Machine-learning estimates, not calculations

Compound, Case, Theory, Binding energy (positive if they attract) (Fermi level at mid-gap) [eV]
sapphire (Al2O3), interstitial vanadium atom adjacent to C replacing O, surrogate hybrid DFT (HSE06), 2.9